Calculated results with some random noise added

Substitutional P on the Si sublattice next to a Ti_Si substitution in 4H-SiC was studied in approximate HSE06, where its binding energy (positive if they attract) (P_Si(+1) + Ti_Si(0) → P_Si–Ti_Si(+1)) equals 0.17 eV.
Ti replacing a Ga atom beside N replacing an O atom in β-Ga2O3 was studied in approximate HSE06, where its E_C − ε(+2/+1) equals 3.01 eV.
Within approximate HSE06, the 1NN complex of the Ge-on-C substitution with the Be_C substitutional defect in C (space group Fd-3m) (remark: at or just beyond a band edge in HSE06) is found to have an energy of the +1/0 transition above the valence band top of 0.09 eV.
Within approximate HSE06, a complex of substitutional S on the Si sublattice and interstitial Cl in silicon is found to have a neutral binding energy of 2.14 eV.
Within approximate HSE06, La substituting for Zr in ZrSiO4 (space group I41/amd) is found to have a transition level for +1/0 relative to the VBM of 0.27 eV.
Migration of interstitial hafnium in MgO (space group Fm-3m) (rock-salt, charge +2, unpaired electrons: 2) was studied in approximate r2SCAN (remark: If the spin changes on the way, to 0 unpaired electrons, the barrier in r2SCAN could be as low as 0.82 eV; If the spin changes on the way, to 0 unpaired electrons, the barrier in HSE06 could be as low as 0.78 eV), where its energy barrier for diffusion (excluding formation) (in all three dimensions) equals 2.35 eV.
Within approximate HSE06, a Si atom occupying a Hf site beside La replacing a Hf atom in ferroelectric orthorhombic HfO2 (remark: the host may rearrange around La_Hf–Si_Hf(+1); the host may rearrange around La_Hf–Si_Hf(+2)) is found to have a ε(+2/+1) − E_V of 0.46 eV.
Within approximate HSE06, Hf on the Al site paired with Mg replacing an Al atom in θ-Al2O3 is found to have a binding energy (positive if they attract) (Hf_Al(+1) + Mg_Al(-1) → Hf_Al–Mg_Al(0)) of 1.17 eV.
Within approximate HSE06, a Li atom occupying a Ga site beside a B atom occupying a Ga site in wurtzite GaN (remark: the host may rearrange around B_Ga–Li_Ga(+2)) is found to have a reaction energy gain for B_Ga(+1) + Li_Ga(+1) → B_Ga–Li_Ga(+2) of 1.16 eV.
Within approximate r2SCAN, interstitially diffusing Cu in the +2 charge state in hafnon, HfSiO4 (unpaired electrons: 1) is found to have an activation energy for migration (along [0 0 1]) of 0.46 eV.
The Mg_Zr substitutional defect adjacent to the O monovacancy in monoclinic ZrO2 (space group P21/c) was studied in approximate HSE06 (remark: the host may rearrange around Mg_Zr–v_O(+2)), where its pair binding energy (Mg_Zr(0) + v_O(+2) → Mg_Zr–v_O(+2)) equals 1.19 eV.
A nearest-neighbor pair of a V_N vacancy and oxygen on the nitrogen site in Si2N2O (space group Cmc21) was studied in approximate HSE06 (remark: O_N–v_N(-4) may not be converged; at or just beyond a band edge in HSE06), where its -2/-4 thermodynamic level below the CBM equals -0.23 eV.
The first-neighbour pair formed by substitutional Al on the Zn site and F at a site normally held by O in wurtzite ZnO was studied in approximate HSE06, where its equilibrium binding energy at the conduction band's bottom equals -0.42 eV.
Within approximate HSE06, In substituting for Sn and the N-on-O substitution side by side in litharge-type SnO is found to have a pair binding energy at total charge -1 of 0.18 eV.
Within approximate HSE06, the nearest-neighbour configuration of an extra O atom between lattice sites and one Ta atom in place of a host Hf atom in HfZrO4 (space group Pc) (an ordered alloy) (remark: the host may rearrange around Ta_Hf–O_i(-3)) is found to have a binding energy associated with Ta_Hf(-1) + O_i(-2) → Ta_Hf–O_i(-3) of 0.09 eV.
B on Be's site next to a vacancy of O in bromellite (BeO) was studied in approximate HSE06 (remark: B_Be–v_O can rearrange into a lower defect), where its E(+1/-1) − E_VBM equals 6.73 eV.